Predictions of a model fitted to DFT for materials that may not exist:

Q: What does ML-DFT-r2SCAN give for LaScInGa (F-43m)?
A: The absorption of a small sphere in water (700 to 1350 nm) is 3.63 μm²/μm³.

Q: What does ML-DFT-r2SCAN give for Ba<sub>4</sub>Bi<sub>3</sub>CuO<sub>12</sub> (Im-3m)?
A: The absorption of a small sphere in water (700 to 1350 nm) is 11.6 μm²/μm³.

Task: estimate the ML-DFT-r2SCAN result for Tm<sub>8</sub>Pu<sub>16</sub>Te<sub>3</sub>C<sub>9</sub>Se<sub>9</sub> (P4/mmm).
Answer: absorption of a small sphere in water (700 to 1350 nm) 7.08 μm²/μm³

Task: estimate the ML-DFT-r2SCAN result for Sc<sub>3</sub>Ni<sub>12</sub>Si (P4/mmm).
Answer: absorption of a small sphere in water (700 to 1350 nm) 3.17 μm²/μm³